Provenance: each value below was estimated by a machine-learned model emulating the named method, and none was calculated or measured. Some random noise has been added.

The ML-estimated HSE functional places the E_bind (neutral pair from neutral constituents, positive = bound) for nitrogen on a lattice site adjacent to vanadium on a lattice site in Si-I at about 2.4 eV.
Estimated pairing energy for neutral defects (positive means attraction) for the B-Sb pair (Bᵢ–Sb(O)) in wurtzite ZnO (ML-estimated HSE): about 1.2 eV.
For TiN(110) covered first with carbon at a coverage of 0.55 ML and then with Au(111) (remark: not checked against measurements), the film-substrate work of separation (including relaxation, with the impurity remaining on the surface where it is more stable) expected from ML-estimated r²SCAN is 1.17 J/m2.
The ML-estimated r²SCAN data give the interface segregation energy for the Mn_i defect at the GdSi/Ge(110) interface (remark: an idealized interface) as -3.2 eV.
The ML-estimated HSE functional places the binding energy (positive if they attract) (between neutral defects) for the complex formed by Pd at an interstitial site and Co at an interstitial site (Pd_i–Co_i) in diamond-cubic germanium at 1.05 eV.
The pair stabilization energy (energy saved by combining two neutral defects into a neutral complex) for the Sr_W substitutional defect and nickel substituting for W on neighbouring sites in 1L-WS2, according to ML-estimated HSE, is about 1.3 eV.
When Cu(111) on Cu2O(111) with 7.5 atoms of carbon per square nanometre trapped beneath the film (remark: not checked against measurements) is treated with ML-estimated r²SCAN, the separation energy per unit area (after relaxation, impurity kept on the side that minimizes the energy) is about 1.1 J/m2.
Here the dopant segregation energy for magnesium on a host lattice site at the boundary between Ge(110) and a film of Pt (remark: an idealized interface) is given by ML-estimated r²SCAN as -2.5 eV.
The ML-estimated r²SCAN functional places the bulk-to-interface segregation energy for the NiP (relaxed from COD 1537574)/Si(110) interface with selenium occupying one Si site (remark: an idealized interface) at about -1.91 eV.
Note that the ML-estimated HSE interstitial detachment energy (cost of moving the added interstitial far from the cluster, all species neutral) for a single iron interstitial attached to a dopant-vacancy complex of composition Be4V in diamond cubic Si (Fd3̄m) is 2.3 eV.
With exchange and correlation described by ML-estimated r²SCAN, the relaxed separation work for Ni2B(101) covered first with manganese at an areal density of 7.5 nm^-2 and then with TiN(001) (remark: not checked against measurements) is 2.6 J/m2.
The ML-estimated r²SCAN result for the relaxed work of separation (cost per unit area of detaching the film, with the impurity on the more favourable face) of the Pt(001)-on-WO3(010) interface carrying phosphorus at an areal density of 5.4 nm^-2 (remark: not checked against measurements) is about 0.21 J/m2.
We report the ML-estimated HSE trap binding energy (last interstitial only, all species neutral, positive if trapped) for nickel at an interstitial site attached to the dopant-decorated vacancy As2V in diamond-cubic Ge (Fd-3m) as about 3.2 eV.
The value we adopt for the ML-estimated HSE association energy (neutral pair from neutral constituents, positive = bound) of the Ta–Re complex (TaSi–ReSi) in zinc-blende Si0.5Ge0.5 (an ordered alloy) is 2.2 eV.
For a system consisting of the Al3Sc(111)/VSi-ended V3Si(001) junction incorporating 0.45 ML of magnesium (remark: this method has passed no lab check, and failed one on pairs that react), the ML-estimated r2SCAN+rVV10 work of separation (relaxed separated slabs minus the joined interface, per unit area, with the impurity on its preferred side) is 1.7 J/m2.
The short answer is that the ML-estimated r²SCAN interfacial segregation energy for an interface between Ni2Si (Co2Si type) and Ge(111) containing indium on a host lattice site (remark: an idealized interface) is about -1.1 eV.
